Within ML-r2SCAN+rVV10, a La(001)/AlN(10−10) stack (remark: this method failed a lab check) is found to have a work of adhesion Wad (at most 2γ_metal) of 1.74 J m-2.